Machine-learning estimates, not calculations

ML-predicted r2SCAN+rVV10 gives the Mo5Si3(110)/PtSn(10-10) interface an interfacial work of separation of 2.51 J/m2.
ML-predicted r2SCAN+rVV10 gives the Mo2B(211)/LaOCl(001) interface (remark: this method failed a lab check: work of separation) an interfacial work of separation of 0.8 J/m2.